ML estimates:

Formula; Theory; Remark; p-type Schottky barrier [eV]
LaSe on Ga2AsSb(110); ML-r2SCAN with HSE06 band edges; this method failed a lab check; 0.2
Be2Fe/AlGaAs2(110) stack; ML-r2SCAN with HSE06 band edges; this method failed a lab check; 1.1
YIn3/InGaP2(110) stack; ML-r2SCAN with HSE06 band edges; this method failed a lab check; 1.0
Hf5Si3/Si(001) stack, with interfacial Se; ML-r2SCAN with HSE06 band edges; this method failed a lab check; 0.8
ZrGa2/Si(001) stack; ML-r2SCAN with HSE06 band edges; this method failed a lab check; 0.9
Pd3Sn on c-BN(110); ML-r2SCAN with HSE06 band edges; this method failed a lab check; 3.3
TiIr/InGaP2(001) stack; ML-r2SCAN with HSE06 band edges; this method failed a lab check; 1.1
TiAl2/Cd2SeTe(110) stack; ML-r2SCAN with HSE06 band edges; this method failed a lab check; 1.3
RhGe/O-terminated diamond(111) stack; ML-r2SCAN with HSE06 band edges; this method failed a lab check; 1.5
TiGa3/Ge(110) stack; ML-r2SCAN with HSE06 band edges; this method failed a lab check; 0.1
FeCo2Al/AlN(000-1) stack; ML-r2SCAN with HSE06 band edges; this method failed a lab check; 3.0
LaRu2/c-BN(001) stack; ML-r2SCAN with HSE06 band edges; this method failed a lab check; 2.1